ML estimates (not calculations)

Crystal & Functional & Remark & Hole barrier from the first layer into the second [eV] \\
\hline
SiGe (Ge content 96.875%)/SiGe (Ge content 28.125%) heterojunction, (001) orientation, at the in-plane lattice constant of In0.875Al0.125As & ML-HSE06 with spin–orbit coupling & this method failed a lab check & 0.3 \\
Hg0.5Cd0.25Mg0.25Se/InAsSb (Sb content 18.75%) heterojunction, (110) orientation, at the in-plane lattice constant of GaSb & ML-HSE06 with spin–orbit coupling & this method failed a lab check & -0.8 \\
MgS0.4375Se0.4375Te0.125/InAsP (P content 75%) heterojunction, (001) orientation, at the in-plane lattice constant of GaAs & ML-HSE06 with spin–orbit coupling & this method failed a lab check & -1.2 \\
GaAs/In0.6875Ga0.3125P on InP(001) & ML-HSE06 with spin–orbit coupling & this method failed a lab check & 0.5 \\
Zn0.25Mg0.75S0.8125Se0.1875/GaAsP (P content 12.5%) heterojunction, (110) orientation, at the in-plane lattice constant of Ge & ML-HSE06 with spin–orbit coupling & this method failed a lab check & -2.1 \\
ZnCdTe (Zn content 62.5%)/InAs heterojunction, (001) orientation, at the in-plane lattice constant of InP & ML-HSE06 with spin–orbit coupling & this method failed a lab check & 0.1 \\
InGaAs (In content 56.25%)/Al0.4375Ga0.5625As0.4375Sb0.5625 heterojunction, (001) orientation, at the in-plane lattice constant of In0.625Al0.375As & ML-HSE06 with spin–orbit coupling & this method failed a lab check & -0.2 \\
Zn0.3125Cd0.6875Se/Zn0.4375Cd0.5625S0.6875Te0.3125 on InP(001) & ML-HSE06 with spin–orbit coupling & this method failed a lab check & -0.3 \\
InGaSb (In content 6.25%)/In0.125Al0.125Ga0.75Sb heterojunction, (001) orientation, at the in-plane lattice constant of InAs & ML-HSE06 with spin–orbit coupling & this method failed a lab check & 0.0 \\
HgMgS (Hg content 62.5%)/AlAsSb (Sb content 6.25%) heterojunction, (001) orientation, at the in-plane lattice constant of GaAs & ML-HSE06 with spin–orbit coupling & this method failed a lab check & -0.8 \\
Si0.3125Ge0.6875/Si0.96875Ge0.03125 on Ge(110) & ML-HSE06 with spin–orbit coupling & this method failed a lab check & 0.3 \\
SiGe (Ge content 25%)/SiGe (Ge content 81.25%) heterojunction, (001) orientation, at the in-plane lattice constant of Si0.5Ge0.5 & ML-HSE06 with spin–orbit coupling & this method failed a lab check & -0.5 \\